Learned estimates of DFT results (not calculations).

tetragonal Ti3Bi (I-4), (321) surface by ML-DFT-r2SCAN => surface formation energy 1.28 J m⁻²
junction between SiGe (Ge fraction 0.65625) and SiGe (Ge fraction 0.25) grown on Si0.25Ge0.75(001) by ML-HSE06+SOC (remark: this method failed a lab check) => Ec(second layer) - Ec(first layer) -0.41 eV
junction between AlGaAs (Al fraction 0.125) and In0.0625Al0.1875Ga0.75As0.75Sb0.25 grown on Al0.75Ga0.25As(110) by ML-HSE06+SOC (remark: this method failed a lab check) => Ec(second layer) - Ec(first layer) 0.08 eV
Ruddlesden-Popper NaYTiO4 (Pbcm), (210) surface, from the bulk band edges by ML-DFT-HSE06 => ionization energy 6.82 eV
Y6As2Ru4Pt (Pa-3) by ML-DFT-r2SCAN => bulk resistivity at room temperature 57 μΩ-cm
orthorhombic Ti3O (Cmmm) by ML-DFT-r2SCAN => bulk resistivity at room temperature 24.5 μΩ-cm
CdS0.625Te0.375/ZnSe0.1875Te0.8125 on ZnTe(110) by ML-HSE06+SOC (remark: this method failed a lab check) => Ec(second layer) - Ec(first layer) 0.86 eV
Cs7Na16LiSb7PS32 (P21/c), at 300 K by ML-r2SCAN+rVV10 => isotopically pure lattice thermal conductivity 0.39 W/m·K
monoclinic TiCoZnSb2 (P21/m) by ML-r2SCAN+rVV10 => incompressibility 92 GPa
tetragonal MgHf2TiN4 (P4/mmm), (001) surface by ML-DFT-r2SCAN => workfunction 2.10 eV
trigonal Ba3ZnNb2O9 (P-3m1), K-on-Ba substitution, Δμ at the growth limit of lowest defect ΔHf by ML-r2SCAN with HSE06 band edges (remark: further charges may be stable) => ΔHf (EF = E_VBM + Eg/2) -0.04 eV
YAs on AlGaN2(10-10) by ML-r2SCAN with HSE06 band edges (remark: this method failed a lab check) => n-SBH 1.91 eV